## ordered ZrAg₆Mo₀.₅W₀.₅S₈ in No. 216
ML-r2SCAN results
m*_DOS,h: 2.4 m0

## TlTaF₆ in No. 46
ML-r²SCAN+U results
m*_DOS,h: 6 m0

## SrAg(SO₄)₂ in No. 2
ML-r2SCAN results
m*_DOS,h: 7 m0

## SrCe(PO₄)₂ in No. 15
ML-r2SCAN results
m*_DOS,h: 7 m0

## C₁₂H₁₃O₉Rb in No. 2
ML-r²SCAN+rVV10 results
m*_DOS,h: 12 m0

## Sr₂HfSi₄O₁₂ in No. 11
ML-r2SCAN results
m*_DOS,h: 8 m0

## CrAg₂(NH₃)₂(CN)₄ in No. 15
ML-r²SCAN+rVV10 results
m*_DOS,h: 5 m0

## CoPuCl₆ in No. 5
ML-r²SCAN+U+rVV10 results
m*_DOS,h: 6 m0